Machine-learning estimates, not calculations

Task: estimate the ML-r2SCAN+rVV10 result for a hexagonal YCu5 (0001)/orthorhombic NaAlF4 (010) stack (remark: this method failed a lab check: work of separation).
Answer: work of separation (WoS) 0.42 J/m²

Task: estimate the ML-r2SCAN+rVV10 result for P63/mmc Ru(10-11) on R-3m KNdTe2(10-14) (remark: this method failed a lab check: work of separation).
Answer: work of separation (WoS) 1.81 J/m²

Q: What does ML-r2SCAN+rVV10 give for C2/m Ni3Sn4(100) on P42/n Nb3Si(100)?
A: The work of separation (WoS) is 3.7 J/m².

Q: What does ML-r2SCAN+rVV10 give for a NiAs-type RhTe (10-10)/cubic BaSnO3 (110) stack (remark: this method failed a lab check: work of separation)?
A: The work of separation (WoS) is 0.76 J/m².

Task: estimate the ML-r2SCAN+rVV10 result for a tetragonal Y2BiO2 (001)/TiSi2 (010) (Cmcm) stack.
Answer: work of separation (WoS) 2.6 J/m²

Q: What does ML-r2SCAN+rVV10 give for a cubic SrPd2 (100)/perovskite NdScO3 (100) stack (remark: this method failed a lab check: work of separation)?
A: The work of separation (WoS) is 1.4 J/m².

Task: estimate the ML-r2SCAN+rVV10 result for a trigonal ZrTe2 (0001)/orthorhombic Al4CO4 (110) stack (remark: this method failed a lab check: work of separation).
Answer: work of separation (WoS) 0.25 J/m²

Q: What does ML-r2SCAN+rVV10 give for a L21 Co2FeAl (100)/tetragonal Hf3Te2 (001) stack?
A: The work of separation (WoS) is 1.31 J/m².

Q: What does ML-r2SCAN+rVV10 give for Hf(0001) on Mo2B(101) (CuAl2 structure) (remark: this method has passed no lab check, and failed one on pairs that react)?
A: The interfacial cleavage energy is 4.85 J/m².

Q: What does ML-r2SCAN+rVV10 give for P-3m1 CaI2(0001) on Fm-3m Rb2PtCl6(111)?
A: The work of separation (WoS) is 0.16 J/m².

Task: estimate the ML-r2SCAN+rVV10 result for Fm-3m K2Te(111) on P3m1 CuScS2(11-20).
Answer: work of separation (WoS) 0.38 J/m²

Q: What does ML-r2SCAN+rVV10 give for the Pt (001)/MoB2 (10−14) (rhombohedral MoB2 type) interface (remark: this method has passed no lab check, and failed one on pairs that react)?
A: The interfacial cleavage energy is 4.39 J/m².